Al1 Ca1 Ga2 N3 O1 [P$\bar{1}$, #2]
functional: ML-DFT (r2SCAN)
high-frequency dielectric constant ε$_∞$ (r2SCAN): 4.60

Sc6WO12 [R-3]
functional: ML-DFT (r2SCAN)
optical dielectric constant: 4.76